Compound, Space group, Functional, Remark, "Bandgap (r2SCAN, SOC included) [eV]"
orthorhombic DyMnBr₂Cl, No. 63, ML-r2SCAN with spin–orbit coupling, 4f levels left out, 1.6
Ba2GaW2N7, Cc, ML-r2SCAN with spin–orbit coupling, -, 2.1
trigonal LuTlGeO₄, No. 159, ML-r2SCAN with spin–orbit coupling, -, 3.7
Ca2Be2AgSb3O12, P21, ML-r2SCAN with spin–orbit coupling, -, 1.7
Rb3LiF4, C2/m, ML-r2SCAN with spin–orbit coupling, -, 6.7
tetragonal Sc₂CeLi₃Te₂S₄, No. 87, ML-r2SCAN with spin–orbit coupling, -, 0.5
Rb2CaI2F2, I4/mmm, ML-r2SCAN with spin–orbit coupling, -, 4.7
triclinic C₂₄H₃₆N₂O₆Mo₂, No. 2, ML-r2SCAN with spin–orbit coupling, -, 2.1
K3PO3S, C2/m, ML-r2SCAN with spin–orbit coupling, -, 4.4
orthorhombic NH₄LiSO₄, No. 33, ML-r2SCAN with spin–orbit coupling, -, 6.0
monoclinic PuSc₂Li₂Se₆, No. 12, ML-r2SCAN with spin–orbit coupling, -, 0.5
orthorhombic Cr₂AcRbO₈, No. 62, ML-r2SCAN with spin–orbit coupling, -, 3.1
tetragonal PbMg₂GeP₄, No. 82, ML-r2SCAN with spin–orbit coupling, -, 1.3
orthorhombic Ra₄OSe₃, No. 25, ML-r2SCAN with spin–orbit coupling, -, 2.1
orthorhombic SnSrSeS, No. 25, ML-r2SCAN with spin–orbit coupling, -, 0.2
rhombohedral TiCaO₃, No. 148, ML-r2SCAN with spin–orbit coupling, -, 4.1
monoclinic ThCsSbTe, No. 11, ML-r2SCAN with spin–orbit coupling, -, 0.6
orthorhombic K₄H₂O, No. 55, ML-r2SCAN with spin–orbit coupling, -, 3.0
monoclinic K₂SeBr₄, No. 11, ML-r2SCAN with spin–orbit coupling, -, 2.2
monoclinic HgRbCl₂F, No. 11, ML-r2SCAN with spin–orbit coupling, -, 2.9
monoclinic Ta₃TlO₈, No. 11, ML-r2SCAN with spin–orbit coupling, -, 3.2
monoclinic C₈H₄N₈Tl₂, No. 15, ML-r2SCAN with spin–orbit coupling, -, 3.1
rhombohedral ScAs₄Rh₃Se₄, No. 148, ML-r2SCAN with spin–orbit coupling, -, 0.5
monoclinic C₆H₁₅N₃O₉, No. 4, ML-r2SCAN with spin–orbit coupling, -, 4.1
monoclinic Ba₂PoS, No. 10, ML-r2SCAN with spin–orbit coupling, -, 1.3
orthorhombic InCdYSe₃, No. 63, ML-r2SCAN with spin–orbit coupling, -, 1.7
BeCo2O4, Fd-3m, ML-r2SCAN with spin–orbit coupling, -, 1.7
monoclinic C₂₁H₁₅FO₂Se, No. 4, ML-r2SCAN with spin–orbit coupling, -, 2.9
tetragonal MgNa₂GeTe₄, No. 82, ML-r2SCAN with spin–orbit coupling, -, 1.3
KBe4NbO7, P63mc, ML-r2SCAN with spin–orbit coupling, -, 3.9
monoclinic Sr₂Ca₃Si₂N₆, No. 15, ML-r2SCAN with spin–orbit coupling, -, 2.5
monoclinic P₃SbS₆, No. 11, ML-r2SCAN with spin–orbit coupling, -, 1.2